Surrogate-model predictions for known or invented materials.

Q: What does ML-r2SCAN+rVV10 give for melt-quenched amorphous SiO2-SnO2 (molar ratio 84:16) (remark: a learned potential made the glass)?
A: The Young modulus is 67 GPa.

Task: estimate the ML-r2SCAN and r2SCAN+rVV10 result for trigonal RbTh2Sb3 (P-3m1).
Answer: ε_∞ 12.0